Estimates, from a fitted model

Columns: ML-estimated H_V [GPa]; ML-estimated formation enthalpy [eV atom⁻¹]; ML-estimated polycrystalline Young's modulus [GPa]; ML-estimated volume per atom [Å³]
Ti2Al0.86Sn0.14C, 5.3 -0.75 258 14.0
Nb0.7Ta0.3C0.93, 16 -0.74 480 11.1
Mn0.8Zn3.2, 2.8 -0.08 126 14.8
BaGeN2 [No. 33], 8 -0.74 122 16.3
TiSiC2, 18 -0.35 249 11.4
Lu3B2, 5.3 -0.45 114 18.9
Al8Co17Cr17Cu8Fe17In33, 5.0 -0.06 139 15.2
LiSb3EuGa2, 3.0 -0.60 55 27